# Values estimated by a neural network for possibly hypothetical materials

- MgHfTi2N [P4/mmm]: ML-r2SCAN meta-GGA estimated band gap Eg 0.00 eV
- K2TiAs2 [Ibam], (010) surface: ML-r2SCAN meta-GGA ionization potential (IP) 2.62 eV
- TlSeS2 [P1], S on Tl's site: ML-r2SCAN+rVV10 with HSE06 band edges (remark: further charges may be stable) (+/0) defect level above the top of the valence band 0.49 eV
- Ag3In2Sn [Cmcm], (001) facet: ML-r2SCAN meta-GGA WF 4.19 eV
- FrTlAu6S4 [R3m]: ML-HSE06 hybrid DFT estimated band gap Eg 2.45 eV
- In0.0625Al0.6875Ga0.25Sb/In0.0625Al0.9375As on GaSb(110): ML-HSE06+SOC (remark: this method failed a lab check) ΔEc (In0.0625Al0.9375As relative to In0.0625Al0.6875Ga0.25Sb) -0.58 eV
- bilayer InTeI: ML-r2SCAN+rVV10 (remark: this method failed a lab check) energy per unit area required to separate the layers 0.197 J/m2
- BaZr0.25Ti0.75O3/SrZrO3 on BaSnO3(001): an ML model of a dielectric-dependent hybrid+SOC (remark: this method failed a lab check) ΔEv (BaZr0.25Ti0.75O3 relative to SrZrO3) 0.66 eV
- ZrMoGe [Pnma]: ML-r2SCAN+rVV10 shear modulus μ 97 GPa
- ZnAsO3 [Pc]: ML-r2SCAN+U estimated band gap Eg 3.59 eV
- MnNiIrGa [C2/m]: ML-r2SCAN meta-GGA ωp 3.54 eV
- P14H18N4O12Zn [P-1]: ML-r2SCAN+rVV10 hole mass 5.7 mₑ
- Rh (110)/1L MoSSe (Se side down): ML-r2SCAN+rVV10 with HSE06 band edges (remark: this method failed a lab check) Schottky barrier Φn 1.00 eV
- Na4HgSb2 [R-3m]: ML-r2SCAN+rVV10 direction-averaged coefficient of linear thermal expansion (CLTE) at room temperature 27.0 10⁻⁶/K
- Al11H17As5S2 [P-1]: ML-r2SCAN+rVV10 hole mass 2.79 mₑ
- Ag2CdSnSeS3 [P-1]: ML-HSE06 hybrid DFT estimated band gap Eg 1.31 eV